Machine-learning estimates, not calculations

ML-r2SCAN+rVV10 run on orthorhombic ZrSi(111) with a hexagonal Pd2Si(10-10) overlayer finished: work of separation = 3 J/m²
ML-r2SCAN+rVV10 run on tetragonal SrHBr(001) with a cubic PbSe(100) overlayer finished: work of separation = 0.4 J/m²
ML-r2SCAN+rVV10 run on rhombohedral B6As(10-11) with a bcc Cr(110) overlayer (remark: this method failed a lab check: work of separation) finished: work of separation = 3.9 J/m²
ML-r2SCAN+rVV10 run on cubic YIr2(110) with a fcc Pt(110) overlayer finished: work of separation = 4.4 J/m²
ML-r2SCAN+rVV10 run on tetragonal Y2Ge2O7(001) with a tetragonal YB4(001) overlayer (remark: this method failed a lab check: work of separation) finished: work of separation = 2.5 J/m²
ML-r2SCAN+rVV10 run on WC-type ZrTe(11-20) with a hcp Os(0001) overlayer finished: work of separation = 2.9 J/m²
ML-r2SCAN+rVV10 run on P42/n Ag4SiO4(101) on R-3m GeSb2Te4(0001) finished: work of separation = 0.8 J/m²
ML-r2SCAN+rVV10 run on Fm-3m Co(110) on P4/mbm Mo3B2(110) finished: work of separation = 5.5 J/m²
ML-r2SCAN+rVV10 run on tetragonal Nb3B2(110) with a rhombohedral Bi(01-12) overlayer finished: work of separation = 2.9 J/m²
ML-r2SCAN+rVV10 run on Pm-3m Ca3BiN(100) on Pm-3m BaZrO3(100) finished: work of separation = 1.9 J/m²
ML-r2SCAN+rVV10 run on trigonal AgScSe2(10-10) with an anti-Ruddlesden–Popper Ca4Bi2O(001) overlayer finished: work of separation = 0.5 J/m²
ML-r2SCAN+rVV10 run on bcc Li(100) with a cubic Ca(111) overlayer finished: work of separation = 0.9 J/m²